Machine-learning estimates, not calculations

According to ML-predicted HSE06, Ge on Ga's site next to interstitial Cr in wurtzite GaN [P63mc] (remark: shallow levels aren't counted) has a transition level ε(+4/+3) measured from the VBM of 0.09 eV. According to ML-estimated HSE06, C_{Si}-Sr_{C} in β-carborundum (remark: shallow levels aren't counted) has a transition level ε(+2/+1) measured from the VBM of 0.73 eV. At the estimated HSE06 level, Ta_{Hf}-Cu_{i} in polar orthorhombic hafnium(IV) oxide [Pca21] (remark: shallow levels aren't counted) shows a transition level ε(−1/−2) measured from the VBM of 5.12 eV. At the ML-predicted HSE06 level, Va_{As}-F_{i} in gallium monoarsenide (GaAs) (remark: shallow levels aren't counted) shows a transition level ε(0/−2) measured from the VBM of 1.17 eV. At the ML-estimated HSE06 level, Ag_{Al}-Na_{Al} in alpha-aluminum(III) oxide (remark: shallow levels aren't counted) shows a transition level ε(+2/+1) measured from the VBM of 0.19 eV. According to estimated HSE06, Sc_{Ga}-Ta_{Ga} in beta-gallium sesquioxide (remark: shallow levels aren't counted) has a transition level ε(+1/0) measured from the VBM of 3.82 eV. According to ML-predicted HSE06, P_{Al}-N_{i} in aluminium nitride (AlN) (remark: shallow levels aren't counted) has a transition level ε(−1/−3) measured from the VBM of 5.42 eV. According to ML-predicted HSE06, Sc_{Mo}-Y_{Mo} in molybdenite (moly disulfide) [P63/mmc] (remark: shallow levels aren't counted) has a transition level ε(−1/−2) measured from the VBM of 0.43 eV. According to ML-HSE06, Mg_{B}-Nb_{B} in h-boron nitride (remark: shallow levels aren't counted) has a transition level ε(+2/+1) measured from the VBM of 0.57 eV. According to ML-estimated HSE06, In_{Zn}-F_{i} in zinc monoxide (ZnO) (remark: shallow levels aren't counted) has a transition level ε(+1/0) measured from the VBM of 0.02 eV. At the ML-HSE06 level, Ga_{Sn}-La_{Sn} in cassiterite (tin(IV) oxide) (remark: shallow levels aren't counted) shows an acceptor ionization energy (0/−1) of 1.1 eV. According to ML-HSE06, K_{Zr}-Va_{Zr} in ordered Hf0.5Zr0.5O2 [Pc] (chemically ordered alloy) (remark: shallow levels aren't counted) has a transition level ε(−1/−2) measured from the VBM of 1.73 eV. At the ML-estimated HSE06 level, Mn_{i}-O_{i} in hexagonal lanthanum sesquioxide [P-3m1] (remark: shallow levels aren't counted) shows a transition level ε(+3/+2) measured from the VBM of 1.63 eV. At the estimated HSE06 level, Mg_{Si}-Se_{O} in quartz (silicon(IV) oxide) [P3221] (remark: shallow levels aren't counted) shows a transition level ε(+1/0) measured from the VBM of 2.58 eV. At the estimated HSE06 level, Cr on C's site next to O on C's site in C [Fd-3m] (remark: shallow levels aren't counted) shows a transition level ε(+1/0) measured from the VBM of 1.99 eV. At the estimated HSE06 level, As_{B}-Va_{As} in cubic boron monoarsenide (remark: shallow levels aren't counted) shows an acceptor ionization energy (0/−1) of 1.54 eV.